Rough figures, taken from calculations and perturbed at random

beta-Si3N4, nearest-neighbour pair of the C-on-Si substitution and Al on the Si sublattice | approximate HSE06 | complex binding energy, Al_Si(-1) + C_Si(0) → Al_Si–C_Si(-1) 0.06 eV
θ-Al2O3, nearest-neighbor pair of a H_i interstitial and a vacancy on the Al site | approximate HSE06 | binding energy, neutral complex from neutral partners 6.22 eV
monoclinic HfO2, lutetium on the hafnium site paired with a nitrogen atom occupying an oxygen site | approximate HSE06 | binding energy with the Fermi level at mid-gap -0.32 eV
bixbyite In2O3, one Ge atom in place of a host In atom paired with the Mo_In substitutional defect at nearest-neighbour distance | approximate HSE06 | pair binding energy (Ge_In(+1) + Mo_In(+2) → Ge_In–Mo_In(+3)) -0.61 eV
α-quartz SiO2 (space group P3221), complex of a C_Si substitution and interstitial K | approximate HSE06 | association energy for C_Si(0) + K_i(0) → C_Si–K_i(0) 2.76 eV
4H-SiC (space group P63mc), F_i defect in the first coordination shell of the V_Si defect | approximate HSE06 (remark: v_Si–F_i can rearrange into a lower defect; v_Si can rearrange into a lower defect) | binding energy (attraction positive) for v_Si(-1) + F_i(+1) → v_Si–F_i(0) 4.55 eV
diamond cubic Si (space group Fd-3m), Au on Si's site next to B on Si's site | approximate HSE06 | charge-conserving binding energy for Au_Si(+1) + B_Si(-1) → Au_Si–B_Si(0) 0.45 eV
zircon-type HfSiO4, P_Si-V_Si complex | approximate HSE06 (remark: P_Si–v_Si(+1) can rearrange into a lower defect; P_Si–v_Si can rearrange into a lower defect; v_Si(0) can rearrange into a lower defect; v_Si can rearrange into a lower defect) | fixed-charge binding energy (q = +1) 0.49 eV